Estimates for ideal, clean interfaces

| formula | theory | remark | work of separation [J/m²] |
|---|---|---|---|
| orthorhombic Pt2Ge3(100) on hexagonal Ti2AlC(0001) | ML-predicted r2SCAN+rVV10 | - | 4.19 |
| Ir(001)/PtCoO2(01−12) (delafossite structure) | ML-predicted r2SCAN+rVV10 | this method has passed no lab check, and failed one on pairs that react | 3.09 |
| hexagonal TaGe2(10-11) on orthorhombic ZnSiN2(010) | ML-predicted r2SCAN+rVV10 | this method failed a lab check: work of separation | 2.05 |
| Pt3Sn(111)/B-ended ScB2(0001) (aluminium diboride structure) | ML-predicted r2SCAN+rVV10 | this method has passed no lab check, and failed one on pairs that react | 3.67 |
| Pm-3m SrTiO3(110) on P42/mnm MgF2(100) | ML-predicted r2SCAN+rVV10 | - | 1.69 |
| Fm-3m PbS(100) on Pm-3m PbTiO3(100) | ML-predicted r2SCAN+rVV10 | - | 0.73 |
| hexagonal AlB2(10-11) on orthorhombic CaB2O4(001) | ML-predicted r2SCAN+rVV10 | this method failed a lab check: work of separation | 0.77 |
| orthorhombic Cu3Al(001) on cubic Cu(111) | ML-predicted r2SCAN+rVV10 | - | 3.34 |
| P63/mmc K3Bi(0001) on Pnnm InS(010) | ML-predicted r2SCAN+rVV10 | - | 0.68 |
| cubic TiN(100) on cubic Li2Se(110) | ML-predicted r2SCAN+rVV10 | this method failed a lab check: work of separation | 0.68 |
| orthorhombic Ag3Sn(021) on hexagonal Ti(10-10) | ML-predicted r2SCAN+rVV10 | - | 3.27 |
| rhombohedral NiS(02-21) on hexagonal Os(10-11) | ML-predicted r2SCAN+rVV10 | - | 3.38 |